hexagonal Ti3ZrHf5 (P6_3/mcm); ML-r²SCAN+rVV10; real part of the dielectric constant at a wavelength of 633 nm 0.6
Gd4Pt13C4 (Cmmm); ML-r2SCAN; real part of the dielectric constant at a wavelength of 633 nm 1.6
tetragonal In3Pd4CuSr2 (P-4m2); ML-r2SCAN; real part of the dielectric constant at a wavelength of 633 nm -9.8
monoclinic Y6Sb3AsS2 (C2/m); ML-r²SCAN+rVV10; real part of the dielectric constant at a wavelength of 633 nm 7.2
rhombohedral Ti5Ga4Si5AgMo3 (R3); ML-r2SCAN; real part of the dielectric constant at a wavelength of 633 nm 8.6
cubic Au4RhCa (F-43m); ML-r2SCAN; real part of the dielectric constant at a wavelength of 633 nm -6.9
Mg4In3 (Immm); ML-r2SCAN; real part of the dielectric constant at a wavelength of 633 nm -31.9
orthorhombic PdSc3N4 (Immm); ML-r2SCAN; real part of the dielectric constant at a wavelength of 633 nm 7.1
MgPd9In2 (P4/mmm); ML-r2SCAN; real part of the dielectric constant at a wavelength of 633 nm -6.3
LaScRhC5 (P6mm); ML-r²SCAN+rVV10; real part of the dielectric constant at a wavelength of 633 nm -1.7
U3Mn3Si4 (I-43d); ML-r2SCAN; real part of the dielectric constant at a wavelength of 633 nm 5.6
orthorhombic CoFe14Tc (Cmmm); ML-r2SCAN; real part of the dielectric constant at a wavelength of 633 nm -0.9
Ba2AgGeSi2 (Fmmm); ML-r2SCAN; real part of the dielectric constant at a wavelength of 633 nm 9.3
orthorhombic In5AuSr2 (Cmcm); ML-r2SCAN; real part of the dielectric constant at a wavelength of 633 nm -6.5
orthorhombic Ir2La3Si3 (Cmcm); ML-r2SCAN; real part of the dielectric constant at a wavelength of 633 nm 3.0
orthorhombic Pd7ZnTi44N8 (Cmcm); ML-r2SCAN; real part of the dielectric constant at a wavelength of 633 nm -0.8
Sn3In7 (C2/m); ML-r2SCAN; real part of the dielectric constant at a wavelength of 633 nm -35.2
orthorhombic SnAg3Zn17Ti3Ba6 (Immm); ML-r2SCAN; real part of the dielectric constant at a wavelength of 633 nm -3.1
rhombohedral Rh26PtAg4Tl18 (R3m); ML-r2SCAN; real part of the dielectric constant at a wavelength of 633 nm -4.8
La2Pd4InAl3 (P-4m2); ML-r2SCAN; real part of the dielectric constant at a wavelength of 633 nm -8.5
Sr7NdSc7Ag14 (P4/mmm); ML-r2SCAN; real part of the dielectric constant at a wavelength of 633 nm -2.7
Hf5RuAl4 (P4/mmm); ML-r2SCAN; real part of the dielectric constant at a wavelength of 633 nm 0.9
monoclinic CuBa2As2 (C2/m); ML-r²SCAN+rVV10; real part of the dielectric constant at a wavelength of 633 nm 12.2
orthorhombic VSi (Imm2); ML-r2SCAN; real part of the dielectric constant at a wavelength of 633 nm 4.2